Estimates for ideal, clean interfaces

{"formula": "P6/mmm ScB2(10-11) on Pnma Co2Si(001)", "xc": "estimated r2SCAN+rVV10", "W_sep [J m⁻²]": 3.64}
{"formula": "CuGaS2 (110)/KNO3 (11-20) interface", "xc": "estimated r2SCAN+rVV10", "W_sep [J m⁻²]": 0.35}
{"formula": "K (100)/YB2 (10-11) interface", "xc": "estimated r2SCAN+rVV10", "W_sep [J m⁻²]": 0.68}
{"formula": "RhSi (111)/HfIr3 (111) interface", "xc": "estimated r2SCAN+rVV10", "W_sep [J m⁻²]": 4.23}
{"formula": "Ba2HfS4 (001)/BAs (100) interface", "xc": "estimated r2SCAN+rVV10", "W_sep [J m⁻²]": 0.91}
{"formula": "PdCu3 (110)/Ir (111) interface", "xc": "estimated r2SCAN+rVV10", "W_sep [J m⁻²]": 3.83}
{"formula": "LiZnN (100)/Ba2ZrS4 (001) interface", "xc": "estimated r2SCAN+rVV10", "W_sep [J m⁻²]": 0.83}
{"formula": "P-62m Pd2Si(10-10) on P21/m MoTe2(001)", "xc": "estimated r2SCAN+rVV10", "W_sep [J m⁻²]": 1.36}